These calculated values have been blurred a little, so none is exact

Compound	Space group	Case	Method	Remark	Result
4H-SiC	#186	Mg–Ti defect pair (Mg_Si–Ti_Si)	approximate HSE06 hybrid DFT	-	binding energy of the complex (positive means attraction) for Mg_Si^• + Ti_Si^× -> (Mg_Si–Ti_Si)^• -1 eV
Si	-	In–S defect pair (In_Si–S_Si)	approximate HSE06 hybrid DFT	-	binding energy of the complex (positive means attraction) for neutral defects 1.23 eV
m-HfO2	-	Sn–Li defect pair (Sn_Hf–Li_i)	approximate HSE06 hybrid DFT	some electrons of Li_i(-1) may be the host's own	binding energy of the complex (positive means attraction) for E_F at the CBM 0.26 eV